formula	functional	n-type SBH [eV]
CuAu (101) coating on NaTaO₃ (001)	ML-r2SCAN+rVV10 with HSE06 band edges	0.45
Ni (111) coating on ZnF₂ (100)	ML-r2SCAN+rVV10 with HSE06 band edges	1.87
TiN (001) coating on LaInO₃ (100)	ML-r2SCAN+rVV10 with HSE06 band edges	0.78
Zn (0001) coating on SnO₂ (100)	ML-r2SCAN+rVV10 with HSE06 band edges	-0.60
Au(001) on CaO(001) (rock salt structure)	ML-r2SCAN+rVV10 with HSE06 band edges	3.43
Ru(0001) on Li2O(111) (antifluorite structure)	ML-r2SCAN+rVV10 with HSE06 band edges	5.19
In (101) coating on β-gallia-structured Al₂O₃ (100)	ML-r2SCAN+rVV10 with HSE06 band edges	2.43
Ca(001) on Zr-ended SrZrO3(101) (orthorhombic perovskite structure)	ML-r2SCAN+rVV10 with HSE06 band edges	0.37
Au (111) coating on LiF (001)	ML-r2SCAN+rVV10 with HSE06 band edges	6.63
Ni (111) coating on PbF₂ (111)	ML-r2SCAN+rVV10 with HSE06 band edges	2.38
AgMg (110) coating on α-cristobalite-structured SiO₂ (001)	ML-r2SCAN+rVV10 with HSE06 band edges	2.71
Pb (001) coating on NaF (001)	ML-r2SCAN+rVV10 with HSE06 band edges	4.11
Ta(110) on GaN(10−10) (wurtzite structure)	ML-r2SCAN+rVV10 with HSE06 band edges	0.99
V (110) coating on AlF₃ (101̄0)	ML-r2SCAN+rVV10 with HSE06 band edges	3.51
Be (0001) coating on Y₂Si₂O₇ (110)	ML-r2SCAN+rVV10 with HSE06 band edges	2.50
TiN (001) coating on corundum-structured Al₂O₃ (0001)	ML-r2SCAN+rVV10 with HSE06 band edges	3.69